Properties predicted by machine learning

At the ML-DFT (r2SCAN) level, the (130) orthorhombic RbCuHfSeS2 surface (space group Cmcm) shows a surface energy per unit area of 0.37 J/m^2.